According to ML-r²SCAN+rVV10, CaIn5Se8 [F-43m, #216] has a bulk modulus of 55 GPa.
According to ML-r2SCAN meta-GGA, La4Sc4AsS10Br [P1, #1] has a bulk modulus of 67 GPa.
At the ML-r²SCAN+U level, InCr4O9 [P4/n, #85] shows a bulk modulus of 98 GPa.
According to ML-r2SCAN meta-GGA, YMg2ZrCdAg [Cmcm, #63] has a bulk modulus of 65 GPa.